ML-HSE06 hybrid DFT predicts that GaOCl (P3c1) has a predicted band gap of 4.65 eV. ML-r2SCAN meta-GGA gives the (001) Ga₃₂BiAs₈P₂₃ surface (No. 111) a surface energy per unit area of 1.04 J/m^2. ML-r²SCAN+rVV10 with HSE06 band edges gives a FePd (001)/Ba₃As₂O₈ (0001) stack (remark: this method failed a lab check) a Φ_Bn of 1.54 eV. ML-r²SCAN+D3 predicts that amorphous Ge26Si18Se56 (remark: a learned potential made the glass) has a formation energy per atom (ΔE_f) of -0.23 eV per atom.